Properties predicted by machine learning for materials that may not exist (not first-principles results)

ZnAlBTe2S2 (C2) was studied in ML-r2SCAN meta-GGA, where its hole–LO-phonon Fröhlich coupling αh equals 0.6.
Within ML-r2SCAN meta-GGA, AlTiSbO₆ (P312) is found to have a hole–LO-phonon Fröhlich coupling αh of 3.
Ba₂MnMoO₆ (R-3) was studied in ML-r2SCAN meta-GGA, where its hole–LO-phonon Fröhlich coupling αh equals 4.
Within ML-r2SCAN meta-GGA, Ag₄GeO₄ (silver orthogermanate) (P4₂/n) is found to have a hole–LO-phonon Fröhlich coupling αh of 1.5.